Estimates, from a fitted model

# ML-estimated band gap [eV]; ML-estimated enthalpy of formation ΔH_f [eV/atom]
Mn₀.₄Zn₀.₆SiN₂: 3.88, -1.03
Mg₀.₂₅Sr₀.₇₅CaTi₂O₆: 3.35, -3.43
CsAlS2: 4.70, -1.60
LiZnN0.6As0.4: 1.44, -0.53
Ni₂Hg₀.₁Zn₀.₉GeSe₄: 1.01, -0.44
NdKGeS₄ (space group P2₁): 3.16, -1.48
Li₂Si₀.₁Ge₀.₉O₃: 5.97, -2.33
SrMnSO: 2.37, -2.17